These calculated values have been blurred a little, so none is exact

| Compound | Symmetry | Case | Functional | Binding energy (C_O^• + Lu_Hf′ -> (C_O–Lu_Hf)^×, energy released on pairing) [eV] |
|---|---|---|---|---|
| monoclinic HfO2 | P21/c | C on O's site next to Lu on Hf's site | approximate hybrid DFT (HSE06) | 0.63 |